Estimates, from a fitted model

Columns: ML-estimated linear coefficient of thermal expansion [10⁻⁶/K]; ML-estimated average atomic volume [Å³]; ML-estimated highest zone-center phonon frequency [meV]
LiBiGa2O5 is 10 12.53 101
Mg2GeS4 is 12 20.5 54.6
FeInS is 16 18.58 42.2
Cu0.4Pt0.6Ge is 13 15.77 32.3
CaSn(VO4)2 is 6.6 13.55 116
ZrCO4 is 5.4 10.28 180
S0.05Se0.95 is 32 27.6 42.8
LaGeO3F is 9 13.85 106
TmWO4Cl is 9 16.84 113
Ti4TaC5 is 7.8 10.57 87.0
DyBS3 is 11 19.15 103
SiGa6Te10 [P3221] is 12 30.9 47.4
Cd0.93Mg0.07O is 12 13.35 55.7
Li0.3Mg0.7 is 35 22.0 39.2
AgMg2GaTe4 is 5.9 31.1 32.8
Ti8Mn is 10 16.82 36.8